Surrogate-model predictions

When C on Hf's site next to Lu on Hf's site in polar orthorhombic HfO2 is calculated with estimated HSE06 (remark: shallow levels aren't counted), the +1/0 level relative to the VBM is 1.05 eV.